Machine-learning estimates, not calculations

compound; theory; remark; work of separation [J/m²]
iridium(111) coating on Al-terminated Ta₂AlC(0001); estimated r2SCAN+rVV10; this method has passed no lab check, and failed one on pairs that react; 5.02
cubic palladium(110) grown on tetragonal thorium tetrachloride (100); estimated r2SCAN+rVV10; this method failed a lab check: work of separation; 0.76
La(001) on NbSi2(0001) (C40 structure); estimated r2SCAN+rVV10; this method has passed no lab check, and failed one on pairs that react; 2.65
Sc(0001) on Mo2C(110) (ζ-Fe2N structure); estimated r2SCAN+rVV10; this method has passed no lab check, and failed one on pairs that react; 4.02
cubic YbIn(110) grown on rhombohedral RbDyO₂(101̄4); estimated r2SCAN+rVV10; this method failed a lab check: work of separation; 1.01
trigonal dititanium oxide (011̄1) grown on cubic FeCo(110); estimated r2SCAN+rVV10; -; 4.12
P42/mnm Bi2MgO6(110) on Cmc21 BaMgF4(010); estimated r2SCAN+rVV10; -; 0.52
nickel monoaluminide (110) coating on Ti-terminated lead titanate (100); estimated r2SCAN+rVV10; this method failed a lab check: a work of adhesion's change between two substrates; 1.61